Surrogate-model predictions

Task: estimate the ML-r2SCAN+rVV10 result for CoSi (100) (P213) with a ThTe (100) (Pm-3m) overlayer.
Answer: work of separation 3.79 J/m²

Q: What does ML-r2SCAN+rVV10 give for P213 RhSi(110) on Pnma NdScO3(100) (remark: this method failed a lab check: work of separation)?
A: The work of separation is 1.55 J/m².

Task: estimate the ML-r2SCAN+rVV10 result for Ni3Sn4 (100) (C2/m) with a ScPd3 (110) (Pm-3m) overlayer.
Answer: work of separation 3.11 J/m²

Task: estimate the ML-r2SCAN+rVV10 result for SrS2 (112) (I4/mcm) with a TiN (100) (Fm-3m) overlayer (remark: this method failed a lab check: work of separation).
Answer: work of separation 0.99 J/m²

Task: estimate the ML-r2SCAN+rVV10 result for ErMg (100) (Pm-3m) with a Nb3Si2 (111) (P4/mbm) overlayer.
Answer: work of separation 2.99 J/m²

Q: What does ML-r2SCAN+rVV10 give for Li3N (11-20) (P6/mmm) with a RuB2 (100) (Pmmn) overlayer (remark: this method failed a lab check: work of separation)?
A: The work of separation is 2.99 J/m².

Task: estimate the ML-r2SCAN+rVV10 result for AlPO4 (0001) (P3121) with a PdCoO2 (0001) (R-3m) overlayer (remark: this method failed a lab check: work of separation).
Answer: work of separation 2.37 J/m²

Task: estimate the ML-r2SCAN+rVV10 result for TaO2 (110) (P42/mnm) with a TmAu (110) (Pm-3m) overlayer.
Answer: work of separation 2.26 J/m²

Q: What does ML-r2SCAN+rVV10 give for Pb2ZrTiO6 (110) (I4mm) [perovskite (100)] with a SrMg (110) (Pm-3m) overlayer (remark: this method failed a lab check: work of separation)?
A: The work of separation is 1.48 J/m².

Q: What does ML-r2SCAN+rVV10 give for I4/mmm OsAl2(001) on Pm-3m ScF3(110)?
A: The work of separation is 0.74 J/m².

Task: estimate the ML-r2SCAN+rVV10 result for Pd7Se2 (001) (P21/c) with a W (110) (Im-3m) overlayer.
Answer: work of separation 4.02 J/m²

Task: estimate the ML-r2SCAN+rVV10 result for ScAs (100) (Fm-3m) with an YSi2 (103) (I41/amd) overlayer.
Answer: work of separation 0.94 J/m²

Q: What does ML-r2SCAN+rVV10 give for SrMoO4 (001) (I41/a) with a Co2FeAl (110) (Fm-3m) overlayer (remark: this method failed a lab check: work of separation)?
A: The work of separation is 0.96 J/m².

Task: estimate the ML-r2SCAN+rVV10 result for ZrOS (100) (P213) with a BaO (100) (Fm-3m) overlayer.
Answer: work of separation 2.09 J/m²

Task: estimate the ML-r2SCAN+rVV10 result for InS (010) (Pnnm) with a CuSe2 (001) (Pnnm) overlayer (remark: this method failed a lab check: work of separation).
Answer: work of separation 0.61 J/m²

Q: What does ML-r2SCAN+rVV10 give for GaSe (0001) (P63/mmc) with a TlSbTe2 (10-14) (R-3m) overlayer?
A: The work of separation is 0.27 J/m².

Task: estimate the ML-r2SCAN+rVV10 result for KO (110) (Cmce) with a Dy (0001) (P63/mmc) overlayer (remark: this method failed a lab check: work of separation).
Answer: work of separation 2.31 J/m²

Task: estimate the ML-r2SCAN+rVV10 result for RuSi (100) (P213) with a W5Si3 (110) (I4/mcm) overlayer (remark: this method failed a lab check: work of separation).
Answer: work of separation 4.25 J/m²

Q: What does ML-r2SCAN+rVV10 give for Sm2O2S (0001) (P-3m1) with a Bi3Se4 (0001) (R-3m) overlayer (remark: this method failed a lab check: work of separation)?
A: The work of separation is 0.43 J/m².

Q: What does ML-r2SCAN+rVV10 give for MoTe2 (0001) (P63/mmc) with an InSe (0001) (P-6m2) overlayer?
A: The work of separation is 0.24 J/m².

Q: What does ML-r2SCAN+rVV10 give for CoPt (001) (P4/mmm) with a Zr5Si3 (10-10) (P63/mcm) overlayer?
A: The work of separation is 5.04 J/m².

Q: What does ML-r2SCAN+rVV10 give for P6/mmm BaAg5(10-10) on P-62m NaO(10-10) (remark: this method failed a lab check: work of separation)?
A: The work of separation is 1.57 J/m².

Task: estimate the ML-r2SCAN+rVV10 result for Pd2Si (11-21) (P-62m) with a Zr (0001) (P63/mmc) overlayer.
Answer: work of separation 3.81 J/m²

Task: estimate the ML-r2SCAN+rVV10 result for Nb2Se9 (001) (P-1) with a Zr (0001) (P63/mmc) overlayer (remark: this method failed a lab check: work of separation).
Answer: work of separation 3.63 J/m²